Surrogate-model predictions

1. zinc-blende AlAs, Zr_Al-V_As complex: ML-predicted HSE06 reaction energy gain for Zr_Al(+1) + v_As(0) → Zr_Al–v_As(+1) 1.02 eV
2. crystalline InGaZnO4, with Ga and Zn ordered in rows, Hf_Zn-Mg_Zn complex: surrogate HSE06 binding energy when E_F lies at the valence band's top 0.08 eV
3. zinc-blende ZnS in F-43m, complex of an O_S substitution and an extra, interstitial Cl atom: estimated HSE06 binding energy for O_S(0) + Cl_i(+1) → O_S–Cl_i(+1) 0.76 eV
4. c-In2O3, As substituting for In directly beside a single Re atom replacing In: ML-predicted HSE06 binding energy of the neutral pair 0.58 eV
5. zinc-blende GaSb, hydrogen interstitial defect paired with a vanadium interstitial defect: estimated DFT-HSE06 binding energy E_b (energy released on pairing) for (H_i-vanadium_i)²⁺ formed from H_i⁺ + vanadium_i⁺ 0.16 eV
6. quartz (SiO2) in P3221, interstitial Cu next to interstitial Li: ML-estimated HSE06 complex binding energy with E_F at the conduction band's bottom -0.05 eV
7. 4H-SiC, complex of the Li interstitial and one Te atom in place of a host C atom at nearest-neighbour separation: surrogate HSE06 binding energy (positive if they attract) (Fermi level at the conduction band's bottom) 0.85 eV
8. silicon, Ag in place of one Si atom paired with In on the Si site: estimated HSE06 binding energy of the complex formed via Ag_Si(+1) + In_Si(0) → Ag_Si–In_Si(+1) 1.41 eV
9. monoclinic HfO2, complex of As at an O site and a Hf vacancy: estimated HSE06 fixed-charge binding energy for As_O(+2) + v_Hf(-4) → As_O–v_Hf(-2) 4.6 eV
10. zinc-blende ZnSe in F-43m, Hf_Zn substitutional defect with Si on the Zn sublattice as its nearest neighbour: surrogate HSE06 reaction energy gain for Hf_Zn(+2) + Si_Zn(0) → Hf_Zn–Si_Zn(+2) 0.44 eV
11. h-BN in P63/mmc, Y-on-B substitution in the first coordination shell of Zr on the B sublattice: surrogate HSE06 Fermi-level-dependent binding energy at mid-gap 0.74 eV
12. cuprite Cu2O, nearest-neighbor pair of a Na_Cu substitution and an Al atom occupying a Cu site: ML-estimated HSE06 binding energy of the complex formed via Al_Cu(0) + Na_Cu(0) → Al_Cu–Na_Cu(0) 0.09 eV
13. germanium, nearest-neighbour pair of substitutional B on the Ge site and substitutional F on the Ge site: ML-estimated HSE06 Fermi-level-dependent binding energy at mid-gap 0.51 eV
14. monoclinic ZrO2, F replacing an O atom paired with substitutional O on the Zr sublattice: estimated HSE06 neutral complex dissociation energy 2.68 eV
15. cubic Y2O3 in Ia-3, B on Y's site next to interstitial Li: ML-HSE06 binding energy for all-neutral constituents 1.42 eV
16. rutile TiO2 in P42/mnm, first-neighbour pair formed by the Mo_Ti substitutional defect and one Sr atom in place of a host Ti atom: estimated HSE06 fixed-charge binding energy (q = +2) 0.13 eV
17. orthorhombic Si2N2O, chlorine atom occupying a nitrogen site beside substitutional barium on the silicon sublattice: estimated HSE06 complex binding energy for total charge 0 3.71 eV
18. wurtzite ZnO, Ge on Zn's site next to Sc on Zn's site: ML-HSE06 binding energy of the neutral pair 0.14 eV
19. wurtzite GaN, Y at a site normally held by Ga in the first coordination shell of a single F atom replacing N: ML-HSE06 binding energy in the neutral charge state 0.8 eV
20. β-Ga2O3 in C2/m, single N interstitial as a nearest neighbour of one Cl atom in an interstitial position: ML-estimated HSE06 fixed-charge binding energy for Cl_i(+1) + N_i(0) → Cl_i–N_i(+1) 0.59 eV
21. α-Al2O3, Ca on Al's site next to W on Al's site: ML-HSE06 complex binding energy for total charge -2 -0.19 eV
22. ceria (CeO2) in Fm-3m, complex of Ca in place of one Ce atom and Cl substituting for O: ML-HSE06 binding energy (positive if they attract) (between neutral defects) 3.46 eV
23. wurtzite AlN, Ga on Al's site next to interstitial Na: estimated HSE06 association energy for Ga_Al(0) + Na_i(-1) → Ga_Al–Na_i(-1) 0.66 eV
24. zinc-blende GaAs in F-43m, complex of substitutional O on the As sublattice and a Mn_i interstitial: estimated HSE06 defect-pair binding energy for O_As(+1) + Mn_i(0) → O_As–Mn_i(+1) 0.89 eV